Estimates, from a fitted model

For each compound: ML-estimated average volume per atom [Å³]; ML-estimated energy of formation [eV/atom]; ML-estimated melting point T_m [K]; ML-estimated Debye temperature θ_D [kelvins]
BaH3ClO5: 12.61 -1.17 657 264
Sr0.79Ba0.21CaV2H2O8 (#14): 12.64 -2.54 1229 400
Eu2Zr6BCl17: 24.5 -2.15 1024 220
LiCeF4 (P-6): 12.82 -4.03 1279 381
RuClI2F6: 19.45 -1.37 444 159
RbY2BiS3O14: 13.83 -2.25 1271 351
KAlS2: 25.1 -1.56 1266 262
K3Nd4H3O7: 15.60 -2.55 1497 328
Sr3Re2O: 25.4 -0.73 1451 191
CaBVO5: 11.36 -2.83 1374 542
NaVS3: 21.4 -0.99 866 237
Na2.7K0.3VF6: 13.12 -3.15 1074 389
C8H3ScO2: 12.36 -0.36 802 351
K0.1Na4.9ReO6: 11.99 -1.90 1229 395
Be13Er: 9.48 -0.18 1899 885
Ta3S3O10F13: 14.55 -2.44 520 219
Li0.96In0.4Sn1.6O4: 11.59 -2.00 1688 474
BaBi2Se4: 30.4 -0.87 1189 169
Dy6NiTe2: 26.4 -0.86 1644 191
RbVH2Cl2O9 (#19): 14.03 -0.88 457 248
Gd2Bi10O23Br2: 16.40 -1.39 1200 242
GaC3SO3: 18.54 -0.78 579 221
BaP2H12CCl2O11: 11.26 -1.53 605 314
H8C4NClSe2F2: 12.14 -0.33 368 217
Zn2AgP2HO8: 12.42 -1.99 1006 309
ZrH8N2Cl6: 15.16 -1.02 492 242
Ta8Si3: 16.52 -0.39 2604 299
TbFeSi2: 16.43 -0.67 1680 425
ScTi2SbO8: 10.98 -2.95 1872 641
Tb0.9Dy0.1CdF6 (#84): 12.98 -3.31 995 286
Ti0.85Hf0.15O2: 10.82 -3.34 1959 609
Sc4MnCl6: 22.5 -1.91 1113 292